Neural-network predictions.

ML-r2SCAN run on HfRh on AlP(001) finished: interface energy per unit area = 0.50 J/m^2
ML-r2SCAN run on TiAl2 on diamond(001) finished: interface energy per unit area = 3.42 J/m^2
ML-r2SCAN run on PdCoO2 on GaN(10-10) finished: interface energy per unit area = -0.45 J/m^2
ML-r2SCAN run on Mg contact on β-Ga2O3(001) finished: interface energy per unit area = -4.82 J/m^2
ML-r2SCAN run on ScB12 on Ga2AsSb(001) finished: interface energy per unit area = 1.45 J/m^2
ML-r2SCAN run on IrGa contact on 3C-SiC(110) finished: interface energy per unit area = 1.20 J/m^2
ML-r2SCAN run on TaPd2 contact on GaN(10-10) finished: interface energy per unit area = 1.40 J/m^2
ML-r2SCAN run on PdTe2 contact on InAs(001) finished: interface energy per unit area = 0.58 J/m^2
ML-r2SCAN run on ZrRu contact on CdZnTe2(001) finished: interface energy per unit area = 0.69 J/m^2
ML-r2SCAN run on HfPd3 contact on Si(001) finished: interface energy per unit area = 0.88 J/m^2
ML-r2SCAN run on Nb3Au contact on InGaP2(001) finished: interface energy per unit area = -0.05 J/m^2
ML-r2SCAN run on Nb2AlC on BAs(110) finished: interface energy per unit area = 0.58 J/m^2
ML-r2SCAN run on LaTe contact on diamond(001) finished: interface energy per unit area = 4.16 J/m^2
ML-r2SCAN run on Ni3Ge contact on β-Ga2O3(010) finished: interface energy per unit area = 1.93 J/m^2
ML-r2SCAN run on Zr3Cu4Si2 contact on Si(111), with segregated N finished: interface energy per unit area = -0.08 J/m^2
ML-r2SCAN run on Ta contact on AlGaSb2(001) finished: interface energy per unit area = 0.75 J/m^2